# Estimates from a network trained on simulations for materials that may not exist (not first-principles results)

Crystal	Space group	System	Functional	Result
(10-10)-oriented Ti<sub>3</sub>C<sub>2</sub>Sb<sub>2</sub> surface	R-3m	-	ML-RPBE	H adsorption energy (RPBE) -0.32 eV
Zr3Ti6MoN11	P21	(001) surface	ML-DFT-r2SCAN	electron work function 2.97 eV